Learned estimates of DFT results for real and hypothetical materials (not first-principles results).

Formula; Space group; System; Method; Result
SrCa3Se4; #1; at T = 300 K; ML-r2SCAN+rVV10; k_L (no isotope scattering) 6.8 W m⁻¹ K⁻¹
BeTi2(P2S6)2; C2; at 300 K; ML-r²SCAN; k_L (no isotope scattering) 2.61 W m⁻¹ K⁻¹
LiAc2WO6; #62; at T = 300 K; ML-r2SCAN+U; k_L (no isotope scattering) 2.08 W m⁻¹ K⁻¹
chalcopyrite BeSnP2; -; temperature: 300; ML-r²SCAN; κ_L (avg., isotopically pure, 300 K, r2SCAN-BTE) 41 W m⁻¹ K⁻¹
Mg2FeSiTe2S2; #42; temperature: 300; ML-r²SCAN; κ_L (avg., isotopically pure, 300 K, r2SCAN-BTE) 4.9 W m⁻¹ K⁻¹
LaSbO3; #160; at T = 300 K; ML-r²SCAN; k_L (no isotope scattering) 4.1 W m⁻¹ K⁻¹
CsHgF3; #140; at T = 300 K; ML-r²SCAN; k_L (no isotope scattering) 0.90 W m⁻¹ K⁻¹
Tb6ZnGa2FeS14; C2/m; at 300 K; ML-r2SCAN+rVV10; k_L (no isotope scattering) 1.06 W m⁻¹ K⁻¹